Estimated by a model fitted to DFT

formula	system	method	result
α-quartz silicon dioxide	yttrium-on-silicon substitution adjacent to a tin-on-silicon substitution	ML-estimated HSE06	binding energy (positive if they attract) (between neutral defects) 0.27 eV
beta-silicon nitride	sodium interstitial adjacent to the silicon vacancy	estimated HSE06	binding energy (positive if they attract) (v_Si(-2) + Na_i(+1) → v_Si–Na_i(-1)) 3.03 eV